# ML estimates for known or invented materials (not simulated directly)

Compound	Method	Remark	Work of separation W_sep [J/m2]
interface between Ni(001) and ZnTiO3(0001) (ilmenite type)	ML-r2SCAN+rVV10	this method failed a lab check	1.49
interface between Cu(111) and NiGe(011) (MnP type)	ML-r2SCAN+rVV10	this method failed a lab check	2.51
interface between Cr(110) and YB6(111) (calcium hexaboride type)	ML-r2SCAN+rVV10	this method failed a lab check	3.16
interface between Mg(0001) and Ti-terminated Ti2AlC(0001) (211 MAX type)	ML-r2SCAN+rVV10	this method failed a lab check	2.68
interface between Nb(110) and CaZrO3(001) (orthorhombic perovskite type)	ML-r2SCAN+rVV10	this method failed a lab check	2.04
interface between W(110) and AlN(11−20) (wurtzite type)	ML-r2SCAN+rVV10	this method failed a lab check	2.67
interface between Co(0001) and Al-terminated Nb2AlC(0001) (211 MAX type)	ML-r2SCAN+rVV10	this method failed a lab check	4.08
interface between Re(0001) and RuB2(110) (ruthenium diboride type)	ML-r2SCAN+rVV10	this method failed a lab check	4.86
interface between K(110) and MgWO4(010) (wolframite type)	ML-r2SCAN+rVV10	this method failed a lab check	0.52
interface between Ga(010) and CaSnO3(001) (orthorhombic perovskite type)	ML-r2SCAN+rVV10	this method failed a lab check	1.55
interface between Pt(001) and WSi-terminated W5Si3(110) (W5Si3 type)	ML-r2SCAN+rVV10	this method failed a lab check	5.50
interface between Bi(0001) and ZnF2(100) (rutile type)	ML-r2SCAN+rVV10	this method failed a lab check	0.24
interface between Cu(111) and NaF(001) (rock salt type)	ML-r2SCAN+rVV10	this method failed a lab check	0.37
Al(111) on BaWO4(101) (scheelite structure)	ML-r2SCAN+rVV10	this method failed a lab check	0.49
interface between Sb(0001) and HfGeO4(112) (scheelite type)	ML-r2SCAN+rVV10	this method failed a lab check	0.66
interface between La(111) and MgTiO3(10−14) (ilmenite type)	ML-r2SCAN+rVV10	this method failed a lab check	1.66
interface between Cu3Au(111) and Ca-terminated CaSnO3(010) (orthorhombic perovskite type)	ML-r2SCAN+rVV10	this method failed a lab check	0.93
interface between Ti(0001) and LiNbO3(11−20) (lithium niobate type)	ML-r2SCAN+rVV10	this method failed a lab check	3.54
Bi(0001) on LaAlO3(10−14) (rhombohedral perovskite structure)	ML-r2SCAN+rVV10	this method failed a lab check	0.39
interface between Rh(111) and C(111) (diamond structure)	ML-r2SCAN+rVV10	this method failed a lab check	2.62
interface between TiN(001) and BaO-terminated BaSnO3(001) (cubic perovskite type)	ML-r2SCAN+rVV10	this method failed a lab check	0.70
Ba(110) on OsO2(101) (rutile structure)	ML-r2SCAN+rVV10	this method failed a lab check	2.92
interface between Mo(110) and RuB2(210) (ruthenium diboride type)	ML-r2SCAN+rVV10	this method failed a lab check	4.55
interface between Pd(001) and LiNbO3(11−20) (lithium niobate type)	ML-r2SCAN+rVV10	this method failed a lab check	1.13